In place of calculations or measurements, all entries below give a machine-learned model's estimate of what the named method would yield. Some random noise has been added.

Estimated association energy (energy released on pairing) for neutral defects for a substitutional Se dopant next to a substitutional Be dopant in diamond (C) (estimated HSE): 6.7 eV.
System: a vacancy–selenium defect pair (v(Zr)–Se(O)) in ordered Hf0.5Zr0.5O2 (Pc, atomically ordered alloy); functional: estimated HSE; binding energy (positive if they attract) (between neutral defects): 5.8 eV.
Estimated minimum segregation energy (interface minus semiconductor interior, at the most favourable site) for Mg on the Si sublattice sitting between the PdCu3 film and the Si(111) surface (remark: an idealized interface) (estimated r²SCAN): -2.92 eV.
As for the Mn_Ge–O_i complex in germanium, the pair binding energy (neutral defects, energy cost of separating the pair) with estimated HSE comes out at about 0.65 eV.
Turning to the In(101)/rock salt-structured TiN(110) junction incorporating 1.06 ML of F (remark: not checked against measurements), the estimated r²SCAN relaxed work of separation (impurity left on the energetically preferred surface) amounts to 0.4 J m⁻².
Property: association energy (neutral pair from neutral constituents, positive = bound); system: a defect pair of Fe at a substitutional site and Mn at a substitutional site (Fe_Si–Mn_Si) in elemental silicon-I; estimated HSE value: about 1.61 eV.
According to estimated HSE, the binding energy (energy cost of separating the pair) for neutral pair from neutral constituents for Cu on Mo's site next to Si on S's site in 2H-MoS2 (P63/mmc) equals 1.2 eV.
